Estimates only: a machine-learned model predicted what each named method would give, and no value below is a calculation or measurement. Some random noise has been added.

Density functional theory with ML-DFT-HSE06 puts the binding energy for neutral defects (positive = bound) for a carbon–indium defect pair (C(S)–In(Zn)) in cubic ZnS at 3.9 eV.
Property: binding energy (positive if they attract) (between neutral defects); system: Cr(Sr)-H(i) in antiferrodistortive strontium titanium trioxide; ML-DFT-HSE06 value: 1.4 eV.
ML-DFT-HSE06 Eb (> 0 is attractive) for neutral defects for the Cu_i–Na_i complex in 2H-tungsten(IV) sulfide: 1.4 eV.
Property: binding energy E_b for neutral defects (positive means attraction); system: the Pt-Ca pair (Pt_i–Ca_Zr) in monoclinic ordered Hf0.5Zr0.5O2 (Pc, ordered mixed crystal); ML-DFT-HSE06 value: about 5.58 eV.
At the ML-DFT-HSE06 level, the binding energy (positive if they attract) (between neutral defects) for the (F_O + Agᵢ) complex in tetragonal SrTiO₃ is about 0.2 eV.
For reference, the ML-DFT-HSE06 binding energy (positive if they attract) (between neutral defects) for a nearest-neighbor Sc_Zn–Znᵢ pair in cubic zinc telluride (ZnTe) (F4̄3m) is 1.2 eV.
With the ML-DFT-HSE06 functional, the Eb (neutral defects, energy released on pairing) for the (Fe_In + Re_Ga) complex in InGaZnO4 (P2/m, monoclinic, an ordered alloy) works out to 0.8 eV.
Method: ML-DFT-HSE06; property: pair binding energy (energy of the isolated neutral defects minus that of the neutral pair); structure: a complex of Cr substituting for W and an added Ag atom on top of the layer at nearest-neighbour separation in WS2 monolayer; value: 2.0 eV.
The ML-DFT-HSE06 result for the E_bind (energy cost of separating the pair) for neutral pair from neutral constituents of Cl on N's site next to Sb on N's site in wurtzite AlN (P63mc) is 0.5 eV.
For a Hf substitutional on In neighboring an interstitial Zr atom in zinc-blende indium(III) phosphide, the binding energy of the complex for neutral defects (positive if bound) at the ML-DFT-HSE06 level of theory is about 0.49 eV.
With exchange and correlation described by ML-DFT-HSE06, the binding energy (positive if they attract) (between neutral defects) for Cu on Al's site next to interstitial Ti in rhombohedral LaAlO3 (R-3c) is 8.48 eV.
The table lists the ML-DFT-HSE06 binding energy (positive if they attract) (between neutral defects) for the Ti<sub>In</sub>–Pd<sub>i</sub> complex in indium phosphide (InP) as 1.1 eV.
With ML-DFT-HSE06, the binding energy (positive if they attract) (between neutral defects) for a palladium-on-zinc substitution next to an interstitial hydrogen atom (Pd_Zn–H_i) in zinc-blende ZnS is 2.3 eV.
The predicted binding energy Eb (positive means attraction) for neutral pair from neutral constituents for a defect pair of a Ta interstitial defect and N substituting for O in monoclinic HfO₂ (P2₁/c, #14), using ML-DFT-HSE06, is about 4.4 eV.
Within the ML-DFT-HSE06 approximation, the binding energy (positive if they attract) (between neutral defects) for B on Mo's site next to Cu on Mo's site in 2H-MoS2 (P63/mmc) takes the value 1.6 eV.
The table lists the ML-DFT-HSE06 Eb (neutral defects, positive means attraction) for the palladium–tantalum complex (Pd_{Hf}–Ta_{Hf}) in monoclinic hafnium oxide as about 4.3 eV.
For the silver-gold pair (Ag_Si–Au_i) in Si2N2O (Cmc21), we find the ML-DFT-HSE06 binding energy (positive if they attract) (between neutral defects) to be 2.72 eV.
